Q: What does ML-r2SCAN give for crystalline HfAlN2 on amorphous ZrO2 (remark: a learned potential made the glass)?
A: The unrelaxed work of separation is 3.55 J/m^2.

Q: What does ML-r2SCAN+rVV10 with HSE06 band edges give for a substitutional P impurity at the Si site (P<sub>Si</sub>) in Cu<sub>2</sub>ZnSiTe<sub>4</sub> in I-42m, tetragonal (under the most favorable growth conditions for the defect) (remark: further charges may be stable)?
A: The defect formation energy E^f for a mid-gap Fermi level is 1.78 eV.

Task: estimate the ML-r2SCAN+rVV10 result for the InCuGaTe<sub>3</sub>(40-1) surface in C2/m, monoclinic (from the bulk band edges).
Answer: VBM depth below vacuum 4.95 eV

Q: What does ML-r2SCAN with HSE06's shift give for amorphous Sc<sub>0.46</sub>Al<sub>0.29</sub>Lu<sub>0.25</sub>O<sub>1.5</sub> (remark: a learned potential made the glass; this method failed a lab check)?
A: The estimated optical gap E<sub>opt</sub> from Tauc extrapolation is 5.56 eV.

Task: estimate the ML-r2SCAN+rVV10 result for AgFeTeS in R3m, rhombohedral.
Answer: bulk modulus B<sub>0</sub> 54 GPa

Q: What does ML-r2SCAN give for Ru<sub>6</sub>Al<sub>5</sub>Ge in Cmmm, orthorhombic?
A: The estimated E<sub>gap</sub> is 0.00 eV.

Q: What does an ML model of a learned potential give for amorphous As<sub>0.19</sub>S<sub>0.81</sub>?
A: The ρ<sub>mass</sub> is 2.43 g/cm³.

Q: What does ML-r2SCAN give for the Sr impurity in Ti at T = 550 K?
A: The intergranular segregation free energy is -0.49 eV.

Task: estimate the ML-HSE06 result for a substitutional Mg impurity at the Cu site (Mg<sub>Cu</sub>) in Cu<sub>2</sub>CdGeTe<sub>2</sub>S<sub>2</sub> in C2, monoclinic (remark: further charges may be stable).
Answer: (0/+) defect level above the top of the valence band 1.03 eV

Q: What does ML-r2SCAN+rVV10 with HSE06 band edges give for ML BiOBr/Cu(100) (remark: this method failed a lab check)?
A: The electron Schottky barrier is -0.51 eV.

Q: What does ML-r2SCAN give for Ca2In on Si(111)?
A: The interface energy per unit area is 0.11 J/m^2.

Task: estimate the ML-r2SCAN+rVV10 result for the Cu<sub>2</sub>CoAgZn<sub>2</sub>(10-12) surface in P3m1, trigonal.
Answer: surface energy per unit area 1.63 J/m^2